These calculated values have been blurred a little, so none is exact

monoclinic HfO2, Ti-on-Hf substitution with the Lu-on-Hf substitution as its nearest neighbour | approximate HSE06 | transition level below conduction band (+1/0): 5.16 eV